Output of a DFT surrogate for materials that may not exist (not first-principles results)

We ran ML-r2SCAN+rVV10 on Mn3Ag6Sn3Te8S4 (P-1, No. 2) and found that its logarithmic derivative of the magnetic moment with respect to volume is 0.1.
We ran ML-r2SCAN on Nd2SiO4Se (Pbcm, No. 57) and found that its electron Fröhlich coupling constant is 3.2.